| formula | method | remark | εs |
|---|---|---|---|
| amorphous indium-tellurium (9 at.% In and 91 at.% Te) | ML-DFT (r2SCAN) | a learned potential made the glass | 38.5 |
| amorphous As38La30Se32 | ML-DFT (r2SCAN) | a learned potential made the glass | 22.6 |
| amorphous Ti₂₀.₂Al₉.₉Ba₄B₂.₆O₆₃.₂ | ML-DFT (r2SCAN) | a learned potential made the glass | 17.3 |
| amorphous Zn₂₆.₆Zr₁₀.₁Hf₅.₅O₅₇.₈ | ML-DFT (r2SCAN) | a learned potential made the glass | 17.5 |
| amorphous Lu₂₂.₇Hf₁₂.₉Pb₂.₃O₆₂.₁ | ML-DFT (r2SCAN) | a learned potential made the glass | 17.4 |
| amorphous Zr₂₈.₃Sr₇.₅O₆₄.₂ | ML-DFT (r2SCAN) | a learned potential made the glass | 20.7 |
| Ti0.55Nb0.33La0.12O2.105 glass | ML-DFT (r2SCAN) | a learned potential made the glass | 28.5 |
| amorphous Sb53Si27Ti17Li3 oxide | ML-DFT (r2SCAN) | a learned potential made the glass | 11.5 |
| amorphous germanium-arsenic-tellurium (52 at.% Ge, 31 at.% As and 17 at.% Te) | ML-DFT (r2SCAN) | a learned potential made the glass | 24.8 |
| amorphous Hf40Ga33Sn27 oxide | ML-DFT (r2SCAN) | a learned potential made the glass | 15.2 |
| amorphous Hf₁₀.₅Ta₉.₈Ti₇.₆Ge₃.₈O₆₈.₃ | ML-DFT (r2SCAN) | a learned potential made the glass | 18.2 |
| amorphous Ti₂₁Zr₇.₇Si₄.₇O₆₆.₇ | ML-DFT (r2SCAN) | a learned potential made the glass | 22.3 |
| amorphous IGZO (Zn:Ga:In = 37:37:26) | ML-DFT (r2SCAN) | a learned potential made the glass | 13.3 |
| amorphous Zn₃₁.₆Si₆.₆Ge₅.₇O₅₆.₁ | ML-DFT (r2SCAN) | a learned potential made the glass | 10.5 |
| amorphous Sn₂₄Hf₇.₆W₁.₃O₆₇.₁ | ML-DFT (r2SCAN) | a learned potential made the glass | 15.5 |
| amorphous Hf77Si16Ba7 oxide | ML-DFT (r2SCAN) | a learned potential made the glass | 15.3 |
| amorphous Zr₂₄.₃Sc₁₀.₉O₆₄.₉ | ML-DFT (r2SCAN) | a learned potential made the glass | 23.2 |
| amorphous Al₂₂.₆B₁₁.₅P₄.₂O₆₁.₇ | ML-DFT (r2SCAN) | a learned potential made the glass | 6.04 |
| amorphous Zr₁₆.₁Ta₁₁.₃Al₄.₈O₆₇.₇ | ML-DFT (r2SCAN) | a learned potential made the glass | 19.5 |
| amorphous Hf₁₁.₃Ta₉.₄Si₈.₄Bi₃.₂O₆₇.₇ | ML-DFT (r2SCAN) | a learned potential made the glass | 13.5 |
| amorphous Y₂₁.₆Hf₆.₅Lu₆.₁Zr₃.₈O₆₂ | ML-DFT (r2SCAN) | a learned potential made the glass | 18.8 |
| amorphous Al50Si29Zr21 oxide | ML-DFT (r2SCAN) | a learned potential made the glass | 9.1 |
| amorphous Si₁₄Zr₉.₃Nb₈.₆O₆₈.₁ | ML-DFT (r2SCAN) | a learned potential made the glass | 10.8 |
| amorphous Pb₃₃.₇Mg₁₀.₂Y₄.₉O₅₁.₂ | ML-DFT (r2SCAN) | a learned potential made the glass | 17.9 |